Rough figures, taken from calculations and perturbed at random.

Within the approximate hybrid DFT (HSE06) approximation, the pair binding energy (positive if bound) for neutral pair from neutral constituents for a pair made of a C-for-O substitution and a F-for-O substitution in low quartz (SiO$_2$) (remark: C_O–F_O(0) has rearranged away from the named sites; the host may rearrange around F_O(0)) takes the value about 4.71 eV.
The entry for the 1L PtSe$_2$/Tl (0001) interface records the approximate r2SCAN+rVV10 unrelaxed work of adhesion as 0.9 J/m^2.
For the metastable (-1/0) level relative to the valence band maximum of Ga on Hf's site next to Y on Zr's site in HfZrO4 (Pc, an ordered alloy), approximate hybrid DFT (HSE06) yields 1.31 eV.
In the case of a pair made of a Ti-for-Al substitution and a H interstitial in w-AlN, the (-1/0) level relative to the valence band maximum from approximate hybrid DFT (HSE06) is 4.2 eV.
The approximate r2SCAN+rVV10 with HSE06 band edges data give the band offset CBM(film) − CBM(substrate) for the perovskite CaSnO$_3$ (001)/cubic AlAs (110) heterointerface as about -0.3 eV.
The predicted pair binding energy (positive if bound) for Ca$_{\mathrm{Y}}$[-1] + Zr$_{\mathrm{Y}}$[0] → (Ca$_{\mathrm{Y}}$–Zr$_{\mathrm{Y}}$)[-1] for Ca on Y's site next to Zr on Y's site in cubic Y2O3 (Ia-3), using approximate DFT (r2SCAN), is 0.11 eV.
Approximate HSE06 + SOC | Zn0.625Cd0.375Se/Hg0.1875Zn0.8125Se on GaAs(001) | band offset VBM(first layer) − VBM(second layer) | 0.1 eV
[approximate DFT (r2SCAN)] The energy of segregation to the interface from within GaAs for H as an interstitial at the interface of Al0.5Ga0.5As on GaAs(001) (1.56×10¹⁴ per cm²) is -0.06 eV.
The (-1/0) level's depth below the conduction band minimum obtained with approximate hybrid DFT (HSE06) for a pair made of an Al-for-Hf substitution and an O monovacancy in ferroelectric orthorhombic HfO$_2$ is about 2.44 eV.
